ilmenite-type calcium metastannate by ML-DFT (r2SCAN) => D_calc 5.15 g/cc